Fm-3m TmN(100) on P21/m Bi2In4S9(001) / ML-r²SCAN+rVV10 with HSE06 band edges (remark: 4f levels left out) / valence band discontinuity ΔE$_v$ (positive if higher in the film) 0.96 eV
BaMgSiS4 [Cm], Ba and S on each other's sites, charge: 0 / ML-r²SCAN+rVV10 / E$_f$ (close antisite pair) 6.69 eV
W24Mo3FeGeSi [P4mm] / ML-DFT (r2SCAN) / predicted VBM–CBM gap 0.00 eV
Nb$_2$PdSe$_6$ bilayer / ML-r²SCAN+rVV10 (remark: this method failed a lab check) / work of adhesion 0.355 J m-2
La$_2$TcO$_5$ [#6] / ML-DD-r²SCANH with spin-orbit coupling / predicted VBM–CBM gap 2.57 eV
I4/mcm W2B(001) on Fm-3m Pd(100) / ML-r²SCAN+rVV10 (remark: this method failed a lab check) / interfacial work of separation 5.91 J m-2
a-Ga–Ge–Se–S (43 at.% Ga, 19 at.% Ge, 29 at.% Se and 9 at.% S) / an ML model of a learned potential / ρ 4.56 g/cm³
In0.375Ga0.625As0.8125Sb0.1875/In0.625Ga0.375As0.125P0.875 on GaAs0.625Sb0.375(110) / ML-HSE06 + spin-orbit coupling (remark: this method failed a lab check) / valence band discontinuity ΔE$_v$ (positive if higher in the first layer) 0.61 eV
amorphous Ti82Sn18 oxide / ML-r²SCAN+rVV10 (remark: a learned potential made the glass) / formation energy per atom (E$_{form}$) -3.04 eV per atom
K$_2$NpPuSe$_4$ [#10] / ML-r²SCAN+rVV10 / m$_e$* 8.6 m0
ScTiN2 [Fd-3m] / ML-DFT (r2SCAN) / predicted VBM–CBM gap 0.00 eV
SiSb$_{12}$O$_{20}$ [#197] / ML-DFT (r2SCAN) (remark: without LO-TO splitting) / maximum zone-center phonon frequency (no LO-TO splitting) 834 cm⁻¹